Estimated by a model fitted to DFT

compound	functional	remark	result
R-3c LaAlO3(11-20) on Cmce BaSiN2(010)	ML-estimated r2SCAN+rVV10	-	work of interfacial separation 0.72 J m-2
Ag(001) on Mg-ended MgB2(0001) (aluminium diboride structure)	ML-estimated r2SCAN+rVV10	this method has passed no lab check, and failed one on pairs that react	work of separation (WoS) 2.29 J m-2
orthorhombic FeAl6(001)/cubic ZrRu(110) stack	ML-estimated r2SCAN+rVV10	-	work of interfacial separation 3.54 J m-2
I4/mcm Hf2Ge(101) on P-3m1 MgAl2C2(10-11)	ML-estimated r2SCAN+rVV10	this method failed a lab check: work of separation	work of interfacial separation 1.98 J m-2
cubic TiC(100)/tetragonal CaHBr(001) stack	ML-estimated r2SCAN+rVV10	this method failed a lab check: work of separation	work of interfacial separation 0.24 J m-2
R-3m Bi4Se3(0001) on Im-3m Cs(110)	ML-estimated r2SCAN+rVV10	-	work of interfacial separation 0.79 J m-2
orthorhombic TaB(010)/cubic Y2Ti2O7(100) stack	ML-estimated r2SCAN+rVV10	this method failed a lab check: work of separation	work of interfacial separation 2.15 J m-2
Pna21 BiInO3(110) on Fm-3m CsF(100)	ML-estimated r2SCAN+rVV10	-	work of interfacial separation 0.51 J m-2
C2/c SnNb2O6(100) on Amm2 BaTiO3(010)	ML-estimated r2SCAN+rVV10	-	work of interfacial separation 0.54 J m-2
tetragonal TaP(101)/cubic MgAu(111) stack	ML-estimated r2SCAN+rVV10	-	work of interfacial separation 2.21 J m-2
Pm-3m NiAl(110) on P213 PtAl(110)	ML-estimated r2SCAN+rVV10	-	work of interfacial separation 3.12 J m-2
I4/mmm Gd2BiO2(001) on Fm-3m ScAs(100)	ML-estimated r2SCAN+rVV10	-	work of interfacial separation 1.66 J m-2
Pmmn RuB2(100) on P63mc CdS(10-10)	ML-estimated r2SCAN+rVV10	this method failed a lab check: work of separation	work of interfacial separation 1.42 J m-2
RuAl(110) on CoSi(110) (FeSi structure)	ML-estimated r2SCAN+rVV10	this method has passed no lab check, and failed one on pairs that react	work of separation (WoS) 3.79 J m-2
tetragonal MoO2(100)/cubic SrHg(100) stack	ML-estimated r2SCAN+rVV10	-	work of interfacial separation 2.34 J m-2
cubic Pd(111)/orthorhombic Y4C5(110) stack	ML-estimated r2SCAN+rVV10	-	work of interfacial separation 3.32 J m-2